Predictions of a model fitted to DFT for real and hypothetical materials.

1. β-AlIn<sub>x</sub>Ga<sub>1−x</sub>O<sub>3</sub> (x = 0.25)–β-Al<sub>0.75</sub>In<sub>0.5</sub>Ga<sub>0.75</sub>O<sub>3</sub> heterointerface, (010) orientation, at the in-plane lattice constant of β-Al<sub>0.25</sub>In<sub>0.25</sub>Ga<sub>1.5</sub>O<sub>3</sub>: an ML model of a dielectric-dependent hybrid + SOC (remark: this method failed a lab check) conduction band lineup (second layer measured from the first layer) -0.6 eV
2. amorphous Hf23As22S45Te10: ML-r2SCAN+rVV10 (remark: a learned potential made the glass) per-atom formation energy -0.9 eV/atom
3. (001) ZnGeC surface [P1]: ML-DFT (r2SCAN) H adsorption energy (r2SCAN) -0.1 eV
4. Be<sub>3</sub>Ge<sub>2</sub>S<sub>7</sub> [R32], temperature: 300: ML-DFT (r2SCAN) average LTC at 300 K excluding isotope scattering, from r2SCAN Boltzmann transport calculations 8 W m-1 K-1
5. Ta(110)–SrF<sub>2</sub>(110) interface: ML-r2SCAN+rVV10 (remark: this method failed a lab check) work of separation 0.7 J/m2
6. (001) BaSm<sub>2</sub>PtO<sub>5</sub> surface [P4/mbm]: ML-DFT (r2SCAN) (remark: 4f levels left out) ionization energy 3.5 eV
7. NaInSn2P4 [I-4], Zr on In's site, in the growth that favours it most: ML-r2SCAN with HSE06 band edges (remark: further charges may be stable) formation energy for E<sub>F</sub> in the middle of the band gap 1.5 eV
8. ErH2/InGaP2 (001): ML-DFT (r2SCAN) specific interface energy γ<sub>i</sub> -0.4 J/m2